# Properties predicted by machine learning for real and hypothetical materials (not first-principles results)

Calculations on a neutral vacancy on the Mg sublattice in Mg<sub>6</sub>Cd<sub>2</sub>SeS<sub>7</sub> (P3m1) (Mg-rich chemical potentials) with ML-r2SCAN+rVV10 yield a formation energy of 5.44 eV.
With ML-DFT-r2SCAN, we obtain for a neutral vacancy on the N sublattice in La<sub>2</sub>GeN (Cmcm) (N-rich chemical potentials) a formation energy of 3.06 eV.
Calculations on a neutral vacancy on the O sublattice in Mo(SiO<sub>3</sub>)<sub>4</sub> (P2<sub>1</sub>/c) (O-rich chemical potentials) with ML-r2SCAN+rVV10 yield a formation energy of 1.64 eV.
With ML-r2SCAN+U, we obtain for a neutral P vacancy in CuZnP4O12 (C2/c) (P-rich) a formation energy of 11.00 eV.
With ML-DFT-r2SCAN, we obtain for a neutral vacancy on the In sublattice in In<sub>2</sub>Zr<sub>6</sub>N<sub>7</sub> (P-3m1) (In-rich chemical potentials) a formation energy of 0.67 eV.
Calculations on a neutral vacancy on the Cu sublattice in HfCuAs (P6<sub>3</sub>/mmc) (Cu-rich chemical potentials) with ML-DFT-r2SCAN yield a formation energy of -0.27 eV.
With ML-DFT-r2SCAN, we obtain for a neutral Lu vacancy in LuAuSn (F-43m) (Lu-rich) a formation energy of 3.35 eV.
Calculations on a neutral vacancy on the Pt sublattice in Cs<sub>2</sub>PtTe<sub>2</sub> (Immm) (Pt-rich chemical potentials) with ML-DFT-r2SCAN yield a formation energy of 1.88 eV.
With ML-DFT-r2SCAN, we obtain for a neutral N vacancy in Zn4TiGe2SiN8 (Pm) (N-rich) a formation energy of 3.09 eV.
Calculations on a neutral O vacancy in EuAsO2Cl (P1) (O-rich) with ML-DFT-r2SCAN yield a formation energy of 3.37 eV.
Calculations on a neutral H vacancy in Ge6H8CoO4 (C2/c) (H-rich) with ML-r2SCAN+rVV10 yield a formation energy of 1.05 eV.
Calculations on a neutral vacancy on the N sublattice in HfPN<sub>2</sub> (I4<sub>1</sub>/amd) (N-rich chemical potentials) with ML-DFT-r2SCAN yield a formation energy of 1.40 eV.
Calculations on a neutral Al vacancy in Al2PNF16 (P-4m2) (Al-rich) with ML-r2SCAN+rVV10 yield a formation energy of 16.34 eV.
Calculations on a neutral vacancy on the Pd sublattice in Y<sub>3</sub>Mg<sub>3</sub>PdGe<sub>2</sub> (P-62m) (Pd-rich chemical potentials) with ML-DFT-r2SCAN yield a formation energy of 2.94 eV.
With ML-r2SCAN+rVV10, we obtain for a neutral vacancy on the O sublattice in C<sub>7</sub>H<sub>9</sub>NO<sub>2</sub>S (P1) (O-rich chemical potentials) a formation energy of 2.30 eV.
Calculations on a neutral Y vacancy in Y3WSi7 (Cmcm) (Y-rich) with ML-DFT-r2SCAN yield a formation energy of 3.95 eV.